| formula | method | remark | estimated Tauc gap [eV] |
|---|---|---|---|
| amorphous germanium-tellurium-selenium (15 at.% Ge, 28 at.% Te and 57 at.% Se) | ML-r2SCAN with HSE06's shift | a learned potential made the glass; this method failed a lab check | 1.12 |
| amorphous Zr74Nb26 oxide | ML-r2SCAN with HSE06's shift | a learned potential made the glass; this method failed a lab check | 4.41 |